Machine-learning estimates for materials that may not exist.

Calculations on amorphous As52Sb8Te40 with ML-r2SCAN+D3 (remark: a learned potential made the glass) yield a formation energy per atom of 0.1 eV/atom.
Calculations on an orthorhombic In4Te3 (100)/tetragonal SnO2 (100) stack with ML-r2SCAN+rVV10 with HSE06 band edges yield a hole barrier from In4Te3 into SnO2 of 3.4 eV.
With ML-r2SCAN, we obtain for the (1 0 1) surface plane of intermetallic Zr2Zn3In in Fmmm, orthorhombic a DFT-r2SCAN COOH adsorption energy of -2.2 eV.
Calculations on Fm-3m NaCl(100) on I-42d CuGaS2(101) with ML-r2SCAN+rVV10 with HSE06 band edges yield a hole barrier from NaCl into CuGaS2 of -2.7 eV.
With ML-r2SCAN, we obtain for CsBH3 in C2/m, monoclinic an effective hole mass of 3 m0.
With ML-HSE06, we obtain for the point defect V_Ge in Ni2Cu3LiGe2S8 in P2, monoclinic (remark: further charges may be stable) an acceptor level (0/-) above E_v of 0.6 eV.
Calculations on N on S's site in CuInSeS in Cc (in the growth that favours it most) with ML-r2SCAN with HSE06 band edges (remark: further charges may be stable) yield a defect formation energy with E_F halfway between the VBM and CBM of 2.7 eV.
With ML-r2SCAN, we obtain for an amorphous SiO2/HfO2 stack with an oxide layer whose cations are 75% boron and 25% sodium (remark: a learned potential made the glass; this method failed a lab check; the HfO2 is largely crystalline) a change in threshold voltage of -0.79 V.
With ML-r2SCAN, we obtain for the (11-20) surface plane of strontium orthoborate in R-3c, rhombohedral (from the bulk band edges) an ionization energy of 4.0 eV.
Calculations on the point defect V_Sr^0 in intermetallic SrRhZn2 in Cmcm, orthorhombic (Sr-rich regime) with ML-r2SCAN yield a formation energy E_f of 2.6 eV.
With ML-r2SCAN+rVV10 with HSE06 band edges, we obtain for a TaN (110) contact to ML Sb2Te3 (remark: this method failed a lab check) an n-type SBH of -0.2 eV.
Calculations on CoPdPtAu in P4mm with ML-r2SCAN yield a predicted E_gap of 0.0 eV.
With ML-r2SCAN+rVV10, we obtain for I4/mmm Ba2SnO4(001) on Fm-3m Cs2SnCl6(100) (remark: this method failed a lab check) a separation work of 0.2 J/m².
Calculations on a dilute Se solute in Cr in Im-3m with ML-r2SCAN yield an E_sol relative to the pure solute element of 1.6 eV.
With ML-HSE06, we obtain for the point defect Si_Mg in strontium magnesium osmium oxide SrMgOsO6 in P312, trigonal (remark: further charges may be stable) an acceptor level (0/-) above E_v of 2.6 eV.
With ML-r2SCAN, we obtain for the a-HfO2/crystalline Hf3YC4 interface (remark: a learned potential made the glass; this method failed a lab check) an effective work function of the metal on the dielectric of 3.6 eV.
With ML-r2SCAN+rVV10 with HSE06 band edges, we obtain for Fm-3m Co2FeGa(111) on Pmn21 Cu3AsS4(010) (remark: this method failed a lab check) an n-type SBH of 0.4 eV.
With ML-r2SCAN, we obtain for Ba4InTaO8 in Cmmm a predicted E_gap of 4.0 eV.
With ML-r2SCAN, we obtain for calcium carbonate in Pnma, orthorhombic an effective hole mass of 2.6 m0.
With ML-r2SCAN, we obtain for CaCo5As3 in Cmcm a bulk modulus of 132 GPa.
Calculations on Fm-3m BaO(100) on I-42d AgGaS2(101) with ML-r2SCAN+rVV10 (remark: this method failed a lab check) yield a separation work of 0.7 J/m².
Calculations on BaGeON in Pmc21 with ML-r2SCAN (remark: without LO-TO splitting) yield a highest optical phonon frequency at Γ of 816 1/cm.
Calculations on the (0 0 1) surface plane of intermetallic Re2Rh3Au in C2, monoclinic with ML-r2SCAN yield a surface energy σ of 1.7 J/m².
With ML-r2SCAN+U, we obtain for TiCrGeO6 in P42nm, tetragonal an electron effective mass of 6 m0.
Calculations on a cubic Li2S (110)/trigonal HfS2 (0001) stack with ML-r2SCAN+rVV10 with HSE06 band edges yield a hole barrier from Li2S into HfS2 of 0.7 eV.
Calculations on a CoSn2/BP (001) Schottky contact with ML-r2SCAN with HSE06 band edges (remark: this method failed a lab check) yield an n-type SBH of 1.2 eV.
With ML-HSE06, we obtain for Mn on In's site in In2O3 in Ia-3 (remark: further charges may be stable) a donor level (+/0) above E_v of 1.4 eV.
Calculations on Fm-3m Ir(111) on P-3m1 BaMg2Bi2(0001) with ML-r2SCAN+rVV10 (remark: this method failed a lab check) yield a separation work of 2.2 J/m².
Calculations on a ScSn2/AlN (0001) Schottky contact with ML-r2SCAN yield a γ_int of 1.3 J/m².
Calculations on the point defect H_i in nickel silicide NiSi64 in R-3m, rhombohedral with an ML model of the study of a defect (r2SCAN, against HSE06's band edges) (remark: further charges may be stable) yield a defect formation energy (DFE) with E_F at the center of the band gap, under defect-favoring growth conditions of 1.7 eV.
Calculations on Tm8C3S6 in P-31m, trigonal with ML-r2SCAN+rVV10 yield a direction-averaged coefficient of linear thermal expansion (CLTE) at 300 K of 9 10⁻⁶/K.
Calculations on TmSi2Sn4Rh5 in R-3m, rhombohedral with ML-PBEsol+SOC yield a ρ(300 K) of 26 μΩ-cm.